Estimates, from a fitted model

# ML-estimated heat of formation [eV per atom]; ML-estimated highest phonon frequency [cm-1]; ML-estimated characteristic Debye temperature [K]; ML-estimated polycrystalline bulk modulus [GPa]; ML-estimated volume per atom [Å³/atom]
K2SeO3 -1.7 792 257 25 18.59
Eu5Ir3 -0.47 154 154 59 26.2
I4 S1 0.08 350 101 10 39.7
H1 Rb3 S1 -0.8 736 174 16 32.0
Tb2O -2.1 307 292 90 20.0
Cl1 O1 Rh1 -0.9 602 261 41 16.10
Er1 F3 O15 Ta6 -3.3 975 386 180 12.10
N1 Ta3 -0.74 618 327 260 14.39
Co1 K5 O4 -1.4 614 266 36 20.0
BiTe0.4Se0.6I -0.31 176 129 22 34.7
Ta1 Ti1 (space group Im-3m) -0.02 239 189 140 17.76
Co1 Ga1 Re1 -0.16 274 381 240 12.88
Ti2In3 -0.26 243 303 90 20.0
Nb2 Zr1 -0.05 231 201 140 19.80
TlCeS2 -1.7 250 202 43 27.8
Eu1 F1 O1 (space group P4/nmm) -3.8 463 356 130 13.81
Pb3SBrF3 -1.7 373 167 36 21.4
Li3S2 -1.4 463 487 38 16.08
In15H23 0.18 1702 218 22 15.85
La2AlAsO7 -3.2 880 449 130 12.94
Cs2 Ni29 0.02 299 374 140 12.51
Au1 F5 Te1 -1.7 587 153 20 16.04
Cu10 Ti7 -0.09 302 388 130 13.76
Ce1 O6 Zr2 -3.7 711 494 160 12.50